Surrogate-model predictions for materials that may not exist (not first-principles results)

CrPdPt4 [Pmmm] was studied in ML-r²SCAN, where its lowest Drude plasma frequency equals 3.19 eV.

Ti2TaC3 [Pnma] was studied in ML-r²SCAN, where its lowest Drude plasma frequency equals 4.99 eV.